Rough figures, taken from calculations and perturbed at random.

Entry for Cl migration by the vacancy mechanism in Y3Al5O12 (Ia-3d, garnet, on O's site, paired with a vacancy of O, charge +3): approximate r²SCAN migration barrier for 3D diffusion = about 2.2 eV.
In the approximate r²SCAN description of Sn migration by the interstitial mechanism in Sc2O3 (Ia-3, bixbyite, charge 0), the migration barrier for 3D diffusion is 2.80 eV.
When vacancy-mediated Mg diffusion on the Ca sublattice in fluorite-type calcium fluoride (Fm-3m, q=-2) is treated with approximate HSE06, the migration barrier for 3D diffusion is about 1.4 eV.
Entry for interstitial S diffusion in zircon-type ZrSiO4 (I41/amd, q=-2) (remark: In r2SCAN a form with the displaced host atom further from the guest, or the host further rearranged, lies up to 0.7 eV below the lowest compact form): approximate HSE06 migration barrier E_m in the [0 0 1] direction = 0.64 eV.
Estimated migration barrier E_m in the [0 0 1] direction for In migration by the interstitial mechanism in GeO2 (P3121, α-quartz, charge +3) (approximate r²SCAN): 0.51 eV.
As for Ag migration by the interstitial mechanism in Si3N4 (P63/m, β-phase, charge 0, unpaired electrons: 1), the migration barrier E_m in the [0 0 1] direction with approximate r²SCAN comes out at about 0.31 eV.
For interstitial Ge diffusion in bixbyite yttrium oxide (Ia-3, q=+4), approximate HSE06 gives the migration barrier for 3D diffusion as 2.01 eV.
For interstitial Br diffusion in zinc-blende boron nitride (F-43m, q=-1), the migration barrier for 3D diffusion expected from approximate HSE06 is 4.68 eV.
[approximate r²SCAN] The migration barrier for 3D diffusion for interstitial Ar diffusion in fluorite-type calcium fluoride (Fm-3m, q=0) is about 0.8 eV.
This section concerns interstitial Mn diffusion in β-gallium oxide (C2/m, q=+3, unpaired electrons: 4), whose migration barrier E_m in the [0 1 0] direction in approximate r²SCAN is about 0.9 eV.
The approximate HSE06 value of the migration barrier for 3D diffusion for As migration by the interstitial mechanism in YOF (R-3m, rhombohedral, charge -1) (remark: The lowest form's or the saddle's largest moves, in the smaller cell and then in HSE06, add up to over 0.8 Å, so HSE06's value is less sure) is 0.7 eV.
